Pd2Ge (space group P4/nmm) by ML-DFT-r2SCAN => bare conduction-electron plasma energy Ep 3.38 eV
ZrScNb4Co4 (space group Cm) by ML-DFT-r2SCAN => bare conduction-electron plasma energy Ep 2.51 eV
Cu4InPtV2 (space group R-3m) by ML-DFT-r2SCAN => bare conduction-electron plasma energy Ep 2.57 eV
Ag4Ca2Sr (space group Immm) by ML-DFT-r2SCAN => bare conduction-electron plasma energy Ep 4.45 eV